compound, method, remark, ΦBn [eV]
1L-ZrSe2/Hf(0001), ML-r²SCAN+rVV10 with HSE06 band edges, this method failed a lab check, 0.36